Approximate values from a learned model for possibly hypothetical materials (not first-principles results).

We ran ML-r²SCAN+rVV10 with HSE06 band edges on monolayer GeSe/Pt(110) (remark: this method failed a lab check) and found that its electron barrier is 0.90 eV.
We ran ML-r2SCAN on NaPd2S3 (P-3m1) and found that its estimated band gap is 0.93 eV.
We ran ML-r2SCAN on Ag2CdGeS4 (I-4) and found that its electronic permittivity by r2SCAN is 6.47.
When the AlSb0.9375As0.0625/In0.0625Al0.9375As0.5625Sb0.4375 heterojunction grown on GaSb(001) is calculated with ML-HSE06 + SOC (remark: this method failed a lab check), the electron barrier from the first layer into the second is -0.34 eV.
We ran ML-r²SCAN+rVV10 on Sb5Se7 (C2/m) and found that its estimated band gap is 0.00 eV.
We ran ML-r2SCAN on an amorphous SiO2–HfO2 dielectric stack incorporating a layer of Ca–Hg–O with cation fractions of 50% Ca and 50% Hg (remark: a learned potential made the glass; this method failed a lab check; the HfO2 is largely crystalline) and found that its threshold shift is -0.910 V.
We ran ML-HSE06 + SOC on In0.4375Ga0.5625As0.9375Sb0.0625/In0.625Al0.375As0.875P0.125 on InP(001) (remark: this method failed a lab check) and found that its electron barrier from the first layer into the second is 0.40 eV.
When HfTaNb4Ge6P5Te (P4mm) is calculated with ML-r2SCAN, the estimated band gap is 0.00 eV.